Approximate values: calculated results with some random noise added.

Property: lowest energy found at a separation of 3.85 Å relative to the nearest-neighbor pair (charge state +1); system: a substitutional arsenic atom complexed with a substitutional tin atom in c-silicon; approximate DFT-r2SCAN value: about 0.4 eV.
For a substitutional aluminum atom complexed with a substitutional silicon atom in carbon (C) (#227), the approximate DFT-r2SCAN transition level ε(1−/3−) measured from the VBM is 4.33 eV.
Approximate r²SCAN+rVV10 predicts the unrelaxed W_sep for the Ag(110)–1L PdS₂ interface to be about 1.42 J/m².
The approximate r²SCAN+rVV10 with HSE06 band edges conduction-band edge of Ba₂NF above that of MgAl₂O₄ for a film of Ba₂NF(101̄4) on MgAl₂O₄(100) is -1.9 eV.
Applied to Hf on Y's site next to N on O's site in cubic Y2O3 (Ia-3), approximate PBE0 gives the association energy ((Hf(Y)-N(O)) (q = 0) from Hf(Y) (q = +1) + N(O) (q = -1), isolated defects minus complex) as 1.00 eV.
